Machine-learning estimates, not calculations

Formula  Symmetry  System  Functional  Remark  Result
diamond cubic Si  Fd-3m  interstitial H next to interstitial Ni  estimated HSE06  shallow levels aren't counted  (+/−) level relative to the valence band maximum 0.63 eV
2H-AlN  -  Sc_{Al}–Mg_{Al} pair  ML-predicted HSE06  shallow levels aren't counted  acceptor ionization energy (0/−) 0.72 eV
HfZrO4  Pc  Ag on Zr's site next to Be on Zr's site, an ordered alloy  ML-HSE06  shallow levels aren't counted  (2−/3−) level relative to the valence band maximum 1.71 eV
C  Fd-3m  Cuᵢ–Ag_{C} pair  surrogate HSE06  shallow levels aren't counted  acceptor ionization energy (0/−) 2.25 eV
hexagonal BN  -  Kᵢ–C_{B} pair  ML-predicted HSE06  shallow levels aren't counted  (2+/+) level relative to the valence band maximum 2.23 eV
tetragonal O₃SrTi  I4/mcm  Mo_{Sr}–As_{Sr} pair  ML-predicted HSE06  shallow levels aren't counted  (4+/3+) level relative to the valence band maximum 1.58 eV
B1 MgO  -  C_{O}–B_{Mg} pair  ML-estimated HSE06  shallow levels aren't counted  acceptor ionization energy (0/−) 3.54 eV
α-quartz O₂Si  P3₂21  N_{O}–Li_{Si} pair  surrogate HSE06  shallow levels aren't counted  (−/2−) level relative to the valence band maximum 4.74 eV
theta-Al₂O₃  C2/m  vanadium interstitial defect paired with a Sr atom occupying an Al lattice site  surrogate HSE06  shallow levels aren't counted  acceptor ionization energy (0/−) 5.63 eV
α-SnO  P4/nmm  Be on Sn's site next to Ga on Sn's site  surrogate HSE06  shallow levels aren't counted  acceptor ionization energy (0/−) 0.24 eV
wurtzite GaN  -  Beᵢ–Hf_{Ga} pair  ML-HSE06  shallow levels aren't counted  (3+/+) level relative to the valence band maximum 2.84 eV
4H-CSi  P6₃mc  Liᵢ–Sc_{Si} pair  ML-estimated HSE06  shallow levels aren't counted  (+/0) level relative to the valence band maximum 0.12 eV
monoclinic ZrO2  P21/c  Ta on Zr's site next to Zn on Zr's site  ML-HSE06  shallow levels aren't counted  acceptor ionization energy (0/−) 1.03 eV
β-N₄Si₃  -  Feᵢ–Te_{N} pair  ML-predicted HSE06  shallow levels aren't counted  (+/−) level relative to the valence band maximum 4.28 eV
monoclinic Ga₂O₃  -  Kᵢ–N_{O} pair  estimated HSE06  shallow levels aren't counted  (2+/+) level relative to the valence band maximum 1.4 eV
zinc-blende GaP  F-43m  Cl on P's site next to Zn on Ga's site  estimated HSE06  shallow levels aren't counted  (+/0) level relative to the valence band maximum 1.8 eV
baddeleyite-type HfO₂  -  Nᵢ–Feᵢ pair  ML-predicted HSE06  shallow levels aren't counted  (2−/3−) level relative to the valence band maximum 4.48 eV
zinc-blende GaSb  F-43m  vanadium interstitial defect paired with a Mn interstitial defect  ML-estimated HSE06  shallow levels aren't counted  (+/0) level relative to the valence band maximum 0.48 eV
cubic Y2O3  Ia-3  Lu on Y's site next to N on O's site  estimated HSE06  shallow levels aren't counted  acceptor ionization energy (0/−) 2.46 eV
GaInO₄Zn  P2/m  Sn_{Zn}–Sn_{Ga} pair, compositionally ordered alloy  ML-HSE06  shallow levels aren't counted  (2+/+) level relative to the valence band maximum 2.86 eV
cubic InP  F-43m  Cl_{P}–As_{In} pair  ML-predicted HSE06  shallow levels aren't counted  (+/0) level relative to the valence band maximum 1.13 eV
2H-Se₂W  -  vanadium interstitial defect paired with a Ni interstitial defect  ML-estimated HSE06  shallow levels aren't counted  (2+/+) level relative to the valence band maximum 0.74 eV
cubic In₂O₃  -  P_{In}–Fe_{In} pair  surrogate HSE06  shallow levels aren't counted  (3+/2+) level relative to the valence band maximum 0.2 eV
wurtzite BeO  -  Va_{Be}–Na_{Be} pair  estimated HSE06  shallow levels aren't counted  (+/0) level relative to the valence band maximum 0.88 eV
zinc-blende SiGe  F-43m  Sb on Si's site next to interstitial H, an ordered alloy  estimated HSE06  shallow levels aren't counted  (2+/0) level relative to the valence band maximum 0.06 eV
CuAu-I ordered In₀.₅Ga₀.₅As  -  Va_{In}–Nb_{Ga} pair, compositionally ordered alloy  ML-HSE06  shallow levels aren't counted  (+/0) level relative to the valence band maximum 0.02 eV
2H-MoS2  P63/mmc  Nb on Mo's site next to interstitial Ni  ML-estimated HSE06  shallow levels aren't counted  acceptor ionization energy (0/−) 1.2 eV
hexagonal La₂O₃  P-3m1  S_{O}–Cl_{O} pair  ML-predicted HSE06  shallow levels aren't counted  (7+/5+) level relative to the valence band maximum 1.01 eV
zinc-blende GaAs  F-43m  Ga on As's site next to Sb on Ga's site  estimated HSE06  shallow levels aren't counted  (+/0) level relative to the valence band maximum 0.12 eV
ZrSiO4  I41/amd  Re on Si's site next to interstitial Be  surrogate HSE06  shallow levels aren't counted  (5+/4+) level relative to the valence band maximum 1.84 eV
cubic O₃Sc₂  -  Zn_{Sc}–Be_{Sc} pair  surrogate HSE06  shallow levels aren't counted  (2+/+) level relative to the valence band maximum 0.6 eV
rutile O₂Sn  -  Kᵢ–Al_{Sn} pair  ML-estimated HSE06  shallow levels aren't counted  (+/0) level relative to the valence band maximum 0.42 eV